A fitted model's guesses for materials that may not exist (not simulated directly):

When Sc2WCoOs4B2 in P4/mbm is calculated with ML-r²SCAN, the E_form is -0.5 eV per atom.
We ran ML-r2SCAN+U on Na6Ca2O7 in P-1, triclinic and found that its E_form is -1.7 eV per atom.